Machine-learning estimates, not calculations

At the surrogate DFT (r2SCAN) level, As migration by the vacancy mechanism in La2O3 (P-3m1) (hexagonal, on O's site, paired with a vacancy of O, charge +3) shows a migration barrier of 1.67 eV.

At the ML-estimated DFT (r2SCAN) level, N_i migration in zinc-blende GaP (3- charge state) shows a migration barrier of 1.58 eV.

According to surrogate hybrid DFT (HSE06), Si-vacancy-assisted migration of Si-site Zn in diamond-cubic Si (neutral charge state) has a migration barrier of 1.51 eV.

At the surrogate DFT (r2SCAN) level, N-vacancy-assisted migration of N-site Ga in rock-salt TiN shows a migration barrier of 3.57 eV.

According to ML-predicted DFT (r2SCAN), Cu migration by the interstitial mechanism in YF3 (Pnma) (orthorhombic, charge +1) has a migration barrier of 1.14 eV.

At the surrogate hybrid DFT (HSE06) level, C-vacancy-assisted migration of C-site Mo in 4H-SiC (3+ charge state) shows a migration barrier of 5.26 eV.

According to estimated DFT (r2SCAN), C-vacancy-assisted migration of C-site Ag in rock-salt TiC has a migration barrier of 5.07 eV.

According to ML-DFT (r2SCAN), Cd-vacancy-assisted migration of Cd-site Re in zinc-blende CdTe (1+ charge state) has a migration barrier of 1.77 eV.

According to ML-DFT (r2SCAN), Mo_i migration in θ-Al2O3 (1+ charge state) has a migration barrier of 0.58 eV.

At the estimated DFT (r2SCAN) level, Bi migration by the vacancy mechanism in C (Fd-3m) (diamond-cubic, on C's site, paired with a vacancy of C, charge 0) shows a migration barrier of 10.39 eV.

At the estimated DFT (r2SCAN) level, Mn_i migration in rutile GeO2 (1+ charge state) shows a migration barrier of 0.56 eV.

According to surrogate hybrid DFT (HSE06), Au_i migration in fluorite-type CaF2 (1- charge state) has a migration barrier of 1.2 eV.

At the ML-estimated DFT (r2SCAN) level, Ru_i migration in monoclinic HfO2 (4+ charge state) shows a migration barrier of 3.19 eV.

According to estimated hybrid DFT (HSE06), F_i migration in bixbyite Y2O3 (1+ charge state) has a migration barrier of 2.43 eV.

At the estimated DFT (r2SCAN) level, Nb-vacancy-assisted migration of Nb-site P in bcc Nb shows a migration barrier of 1.11 eV.

At the ML-hybrid DFT (HSE06) level, Ti migration by the interstitial mechanism in ZnS (F-43m) (zinc-blende, charge +1) shows a migration barrier of 1.25 eV.

According to ML-DFT (r2SCAN), H_i migration in zinc-blende InP (1- charge state) has a migration barrier of 1.09 eV.

According to ML-predicted DFT (r2SCAN), Pt_i migration in bixbyite Sc2O3 (neutral charge state) has a migration barrier of 1.55 eV.

At the ML-estimated DFT (r2SCAN) level, Co_i migration in rutile SnO2 (1+ charge state) shows a migration barrier of 0.55 eV.

At the ML-predicted hybrid DFT (HSE06) level, Y-vacancy-assisted migration of Y-site Nb in rhombohedral YOF (2- charge state) shows a migration barrier of 3.27 eV.

At the ML-estimated DFT (r2SCAN) level, C migration by the interstitial mechanism in ZrSiO4 (I41/amd) (zircon-type, charge +4) shows a migration barrier of 1.92 eV.

According to surrogate DFT (r2SCAN), As_i migration in orthorhombic Si2N2O (neutral charge state) has a migration barrier of 0.66 eV.

At the ML-DFT (r2SCAN) level, W_i migration in ordered zinc-blende In0.5Ga0.5As (1+ charge state) shows a migration barrier of 0.88 eV.

At the estimated DFT (r2SCAN) level, As migration by the interstitial mechanism in SnO (P4/nmm) (tetragonal, charge -1) shows a migration barrier of 0.97 eV.

According to ML-predicted hybrid DFT (HSE06), Cr_i migration in tetragonal ZrO2 (1+ charge state) has a migration barrier of 1.66 eV.

According to ML-estimated hybrid DFT (HSE06), In_i migration in wurtzite BeO (3+ charge state) has a migration barrier of 1.79 eV.

At the ML-predicted hybrid DFT (HSE06) level, Ga migration by the interstitial mechanism in ZnSe (F-43m) (zinc-blende, charge +3) shows a migration barrier of 1.27 eV.

According to surrogate hybrid DFT (HSE06), Co_i migration in hexagonal BN (neutral charge state) has a migration barrier of 0.15 eV.

According to ML-estimated hybrid DFT (HSE06), P migration by the interstitial mechanism in AlAs (F-43m) (zinc-blende, charge -1) has a migration barrier of 0.94 eV.

According to estimated DFT (r2SCAN), Ni_i migration in ordered zinc-blende Si0.5Ge0.5 (1+ charge state) has a migration barrier of 0.27 eV.

At the ML-DFT (r2SCAN) level, Te-vacancy-assisted migration of Te-site Se in zinc-blende ZnTe (2- charge state) shows a migration barrier of 2.19 eV.

According to ML-estimated hybrid DFT (HSE06), Co_i migration in ordered crystalline InGaZnO4 (neutral charge state) has a migration barrier of 0.42 eV.